Surrogate-model predictions for materials that may not exist.

With ML-r2SCAN, we obtain for TaRhPd6 (space group I4/mmm) an elastic constant (C13) of 171 GPa.

With ML-r2SCAN, we obtain for ZnCuSiNi₄MoIr (space group P-3m1, trigonal) a lowest plasma frequency of 2.34 eV.

Calculations on K₆MnF₁₂ (space group R-3, rhombohedral) with ML-r2SCAN+U yield a magnetisation of 0.080 T.

With ML-r2SCAN, we obtain for CaZn₃Ni₈Au₄ (space group P-6, hexagonal) a density of 11.2 g/cm³.

Calculations on Np₃Cu₄Sn₄ (space group Immm, orthorhombic) with ML-r2SCAN yield an interband ε2 (1 eV) of 23.0.

With ML-r2SCAN, we obtain for Ti₄MgIr₅ (space group P4/mmm, tetragonal) an interband ε2 (0.75 eV) of 33.1.

Calculations on Cs3PaS4 (space group Cmmm) with ML-r2SCAN+rVV10 shifted to the HSE06 gap yield a birefringence at 589 nm of 0.235.

With ML-r2SCAN+U, we obtain for double perovskite Sr₂TmRuO₆ a vibrational free energy (600 K) of -76 meV/atom.